Output of a DFT surrogate for materials that may not exist.

ML-r2SCAN, from the Fermi surface run on LaCuGe (P6₃/mmc) finished: average plasma frequency ωp = 1.8 eV
ML-r2SCAN+rVV10 run on Mg₇Ag₁₄Sn₇Ge₂S₃₁ (I4̄2m) finished: ΔHf = -0.6 eV/atom
ML-DFT (r2SCAN) run on Fe on BP(001) finished: interfacial energy = 3.6 J/m^2
ML-DFT (r2SCAN) run on LaPd5 on α-Ga2O3(11-20) finished: interfacial energy = -0.2 J/m^2
ML-hybrid DFT (HSE06) run on CuMg2IrO6 (P1), (100) surface, from the bulk band edges finished: VBM depth below vacuum = 6.9 eV
ML-HSE06 with spin–orbit coupling run on ZnS0.875Te0.125/InAs on In0.277Al0.723As(110) (remark: this method failed a lab check) finished: conduction band lineup (InAs measured from ZnS₀.₈₇₅Te₀.₁₂₅) = -0.5 eV
ML-DFT (r2SCAN) run on a-MgYAlOxNy (Mg:Y:Al = 53:27:20, O:N = 59:41) (remark: a learned potential made the glass) finished: low-frequency dielectric constant = 14
ML-DFT (r2SCAN) run on CrPd2Zn (I4/mmm) finished: shear modulus μ = 62 GPa